Rough figures, taken from calculations and perturbed at random

With approximate HSE06, we obtain for a defect pair of C on the Si site and B substituting for Si in 3C-SiC a binding energy E_b ((B_Si-C_Si)^{0} formed from B_Si^{0} + C_Si^{0}, energy released on pairing) of 0.25 eV.